Surrogate-model predictions

surrogate HSE06 gives a complex of F substituting for O and an extra, interstitial Li atom in monoclinic HfO2 (space group P21/c) a Fermi-level-dependent binding energy at mid-gap of -0.19 eV.

estimated HSE06 gives the Cu_Zr-Mg_Zr complex in HfZrO4 (space group Pc) (an ordered alloy) (remark: shallow levels aren't counted) a ε(0/-1) − E_V of 0.94 eV.